Q: What does ML-DFT-r2SCAN give for hexagonal intermetallic NdRhIn in #189?
A: The unscreened plasma energy of free electrons is 3.26 eV.

Task: estimate the ML-DFT-r2SCAN result for orthorhombic intermetallic Sc6Rh5Sn in #71.
Answer: unscreened plasma energy of free electrons 3.86 eV